Rough figures, taken from calculations and perturbed at random

| Formula | Space group | Case | Functional | Remark | Result |
|---|---|---|---|---|---|
| monoclinic HfO2 | - | Mg at a site normally held by Hf in the first coordination shell of the N_O substitutional defect | approximate HSE06 | - | energy gain upon Mg_Hf(0) + N_O(+2) → Mg_Hf–N_O(+2) 3.01 eV |
| β-Ga2O3 | - | complex of an empty Ga lattice site and a single Al atom replacing Ga at nearest-neighbour separation | approximate HSE06 | Al_Ga–v_Ga(+1) can rearrange into a lower defect; Al_Ga–v_Ga can rearrange into a lower defect; v_Ga(+2) can rearrange into a lower defect; the host may rearrange around v_Ga(+2); v_Ga can rearrange into a lower defect | binding energy (positive if they attract) (Fermi level at the host's own trapped hole's level) -1 eV |
| 3C-SiC | F-43m | nearest-neighbor pair of a vacancy on the carbon site and a missing carbon atom | approximate HSE06 | - | binding energy in the neutral charge state 1.54 eV |
| rutile SnO2 | - | substitutional Sb on the Sn sublattice next to the Sn vacancy | approximate HSE06 | Sb_Sn–v_Sn can rearrange into a lower defect; v_Sn(-4) may not be converged; v_Sn can rearrange into a lower defect | binding energy (Fermi level at the conduction band's bottom) 2.11 eV |
| α-quartz SiO2 | - | C on Si's site next to interstitial Li | approximate HSE06 | C_Si–Li_i can rearrange into a lower defect | binding energy for all-neutral constituents 1.37 eV |
| BN | F-43m | C_N-V_B pair | approximate HSE06 | C_N–v_B can rearrange into a lower defect | binding energy at E_F = mid-gap 0.65 eV |
| wurtzite AlN | - | interstitial N beside substitutional Hf on the Al sublattice | approximate HSE06 | - | pair binding energy at total charge 0 1.78 eV |
| zinc-blende InP | - | Mg_In-H_i pair | approximate HSE06 | - | binding energy for E_F pinned at mid-gap 0.74 eV |
| wurtzite GaN | P63mc | Be_Ga-Cd_Ga pair | approximate HSE06 | the host may rearrange around Be_Ga–Cd_Ga(+1) | binding energy (positive if they attract) (Fermi level at the valence band's top) 1.04 eV |
| diamond-cubic Ge | Fd-3m | In_Ge-S_Ge pair | approximate HSE06 | - | reaction energy gain for In_Ge(-1) + S_Ge(+1) → In_Ge–S_Ge(0) 1.17 eV |
| Si-I | - | Si interstitial beside a Zn_Si substitution | approximate HSE06 | Zn_Si–Si_i(+1) has rearranged away from the named sites | fixed-charge binding energy (q = +1) 4.04 eV |
| bixbyite In2O3 | - | Ga at an In site beside F substituting for O | approximate HSE06 | - | binding energy with the Fermi level at the host's own trapped hole's level -0.16 eV |
| wurtzite ZnO | P63mc | complex of the S-on-O substitution and Na occupying one Zn site at nearest-neighbour separation | approximate HSE06 | a level of Na_Zn may be missing | binding energy (positive if they attract) (between neutral defects) 0.63 eV |
| monoclinic ZrO2 | - | Si on the Zr site beside a C atom occupying an O site | approximate HSE06 | the host may rearrange around C_O(+4) | stabilization energy of the pair in C_O(+4) + Si_Zr(0) → C_O–Si_Zr(+4) 2.74 eV |